Surrogate-model predictions

[ML-r²SCAN+rVV10] R-3m Y2C(0001) on Pm-3m VIr3(111): work of separation = 3.87 J/m²
[ML-r²SCAN+rVV10] P63/mmc Ru(10-11) on R-3 ZnSnF6(11-20) (remark: this method failed a lab check: work of separation): work of separation = 1.12 J/m²
[ML-r²SCAN+rVV10] Pnma SrHfO₃(010) with a Pm3̄m Ti₃InN(100) overlayer (remark: this method failed a lab check: work of separation): work of separation = 3.01 J/m²
[ML-r²SCAN+rVV10] Pnnm PtO₂(010) with a F4̄3m SiGe(110) overlayer: work of separation = 3.33 J/m²
[ML-r²SCAN+rVV10] I4/mmm La₂BiO₂(101) with a Cmcm CaTi₂O₄(001) overlayer: work of separation = 1.18 J/m²
[ML-r²SCAN+rVV10] Pmmn TaNi3(001) on P4/mbm Nb3B2(100): work of separation = 4.94 J/m²
[ML-r²SCAN+rVV10] P6₃/mcm Hf₅Si₃(101̄0) with a Fd3̄m HfMo₂(110) overlayer: work of separation = 5.61 J/m²
[ML-r²SCAN+rVV10] Pm3̄m CoGa(110) with a P6₃/mmc Re(101̄0) overlayer: work of separation = 4.08 J/m²
[ML-r²SCAN+rVV10] C2/m CuAl(101̄) with a Pm3̄m ScRh₃(100) overlayer: work of separation = 5.1 J/m²
[ML-r²SCAN+rVV10] Fd3̄m LaRh₂(110) with a Fm3̄m Rh(110) overlayer: work of separation = 4.72 J/m²
[ML-r²SCAN+rVV10] F4̄3m TiNiSn(110) with a Fd3̄m YNi₂(100) overlayer (remark: this method failed a lab check: work of separation): work of separation = 3.19 J/m²
[ML-r²SCAN+rVV10] P3̄1c Ti₃O(101̄1) with an I4/mcm Zr₂Ni(101) overlayer: work of separation = 4.12 J/m²